Machine-learning estimates for materials that may not exist.

germanium-antimony-selenium glass (11 at.% Ge, 42 at.% Sb and 47 at.% Se) / ML-r2SCAN+rVV10 (remark: a learned potential made the glass) / mass density (ρ) 5.27 g/cm3
(11-20)-oriented UAgS<sub>3</sub> surface in R3c, rhombohedral / ML-r2SCAN / surface formation energy 0.43 J/m²
LaScO3/SrZr0.25Sn0.75O3 on BaSnO3(001) / an ML model of a dielectric-dependent hybrid + spin-orbit coupling (remark: this method failed a lab check) / conduction band step from the first layer to the second layer -1.44 eV
amorphous Zr0.9La0.1O1.19N0.51 on InAlAs2 / ML-r2SCAN with hybrid band edges (remark: a learned potential made the glass; this method failed a lab check) / electron tunneling barrier 0.88 eV
ordered Hf<sub>0.75</sub>Zr<sub>0.25</sub>O<sub>2</sub> in P1, triclinic, Ge<sub>Hf</sub> center, Δμ at the growth limit of lowest defect ΔH<sub>f</sub> / ML-r2SCAN with HSE06 band edges (remark: further charges may be stable) / formation energy (E<sub>F</sub> = E<sub>g</sub>/2) 1.51 eV
cubic double perovskite GaSr<sub>2</sub>SbO<sub>6</sub> / ML-r2SCAN / static relative permittivity 19.0
iron-molybdenum-phosphorus glass (77 at.% Fe, 4 at.% Mo and 19 at.% P) / ML-r2SCAN (remark: a learned potential made the glass; the modulus is about 15% above a fully relaxed glass's) / modulus of elasticity 149 GPa
(001)-oriented Mo<sub>2</sub>Hg<sub>2</sub>O<sub>7</sub> surface in P-1, triclinic / ML-r2SCAN / ionization potential (IP) 7.47 eV
Ba3Ca9Ge2O16 in R-3m / ML-r2SCAN0 / static relative permittivity 15.0
RuAl(110) on Ga2O3(100) (β-gallia structure) / ML-r2SCAN+rVV10 with HSE06 band edges / n-SBH 0.32 eV
Al<sub>2</sub>Ga<sub>2</sub>Bi<sub>2</sub>O<sub>9</sub> in R3m, rhombohedral / ML-HSE06 / estimated energy band gap 4.17 eV
β-AlF<sub>3</sub>, Be<sub>Al</sub> center / ML-r2SCAN with HSE06 band edges (remark: further charges may be stable) / (0/-1) defect level above the top of the valence band 3.83 eV